Read every value below as a machine-learned estimate of what the stated method would give, not as a calculation or measurement. Some random noise has been added.

Entry for the S interstitial added to a cluster of two Ga substituted next to a vacancy in Ge (Fd-3m) (remark: all defects neutral): surrogate HSE06 incremental interstitial binding energy = about 4.60 eV.
Surrogate HSE06 predicts the pair stabilization energy (energy saved by combining two neutral defects into a neutral complex) for the Sn_Ge substitutional defect in the first coordination shell of Ca on the Ge sublattice in Ge (Fd-3m) to be 0.40 eV.
Evaluating the pair binding strength (energy by which the neutral pair lies below its separate neutral constituents) for substitutional Sb directly beside the Ag_i defect in silicon with surrogate HSE06 gives -0.1 eV.
Our surrogate HSE06 estimate of the total binding energy (energy released on assembling the neutral cluster from isolated neutral defects) for a vacancy decorated with three C on adjacent substitutional sites in Ge is 0.4 eV.
What does surrogate HSE06 give for the pair binding energy (energy of the isolated neutral defects minus that of the neutral pair) of Ba at a site normally held by Ge as a nearest neighbour of substitutional Zn on the Si site in SiGe, ordered as zinc blende (the real alloy is random)? 2.13 eV.
What does surrogate HSE06 give for the neutral-pair binding energy of SiGe, ordered as zinc blende (the real alloy is random) with the Ag_Ge substitutional defect sitting right next to interstitial Zr? 2.34 eV.
For the defect in germanium made by adding H at an interstitial site to the dopant-decorated vacancy Te4V, surrogate HSE06 gives the neutral-interstitial binding energy as 1.00 eV.
